These calculated values have been blurred a little, so none is exact.

The approximate r2SCAN+rVV10 with HSE06 band edges value of the barrier height for holes going from SiH to phosphorene for monolayer phosphorene stacked on monolayer SiH (remark: this method failed a lab check: barrier for holes) is -0.46 eV.
We consider monolayer SnSe₂ stacked on monolayer ZrSe₂ (remark: this method failed a lab check: barrier for holes), for which the approximate r2SCAN+rVV10 with HSE06 band edges barrier height for holes going from ZrSe₂ to SnSe₂ is 0.61 eV.
With the approximate r2SCAN+rVV10 with HSE06 band edges functional, the barrier height for holes going from GeSe to In₂Se₃-oct for monolayer In2Se3-oct stacked on monolayer GeSe (remark: unreliable, as it has next to no gap; this method failed a lab check: barrier for holes) works out to 0.69 eV.
Method: approximate r2SCAN+rVV10 with HSE06 band edges; property: barrier height for holes going from In₂Se₃-tet to SnS; structure: monolayer SnS stacked on monolayer In2Se3-tet (remark: this method failed a lab check: barrier for holes); value: -0.48 eV.
Our approximate r2SCAN+rVV10 with HSE06 band edges estimate of the barrier height for holes going from GeSe to BiOCl for monolayer BiOCl stacked on monolayer GeSe (remark: this method failed a lab check: barrier for holes) is 3.24 eV.
The predicted barrier height for holes going from PdSe₂ to WTeSe for monolayer WTeSe stacked on monolayer PdSe₂ (remark: this method failed a lab check: barrier for holes), using approximate r2SCAN+rVV10 with HSE06 band edges, is about -0.74 eV.
Estimated barrier height for holes going from SnS₂ to InOCl for InOCl on SnS2 (remark: this method failed a lab check: barrier for holes) (approximate r2SCAN+rVV10 with HSE06 band edges): about 1.27 eV.
Evaluating the barrier height for holes going from antimonene to WSe₂ for WSe2 on antimonene (remark: this method failed a lab check: barrier for holes) with approximate r2SCAN+rVV10 with HSE06 band edges gives about 0.6 eV.
Our approximate r2SCAN+rVV10 with HSE06 band edges estimate of the barrier height for holes going from CdCl₂ to Mg(OH)₂ for monolayer Mg(OH)₂ stacked on monolayer CdCl₂ (remark: this method failed a lab check: barrier for holes) is about -2.9 eV.
If approximate r2SCAN+rVV10 with HSE06 band edges is used for monolayer BN stacked on monolayer PbI₂ (remark: this method failed a lab check: barrier for holes), the resulting barrier height for holes going from PbI₂ to BN is about -0.36 eV.
Method: approximate r2SCAN+rVV10 with HSE06 band edges; property: barrier height for holes going from HgI₂ to GeSe; structure: monolayer GeSe stacked on monolayer HgI₂ (remark: this method failed a lab check: barrier for holes); value: about -1.8 eV.
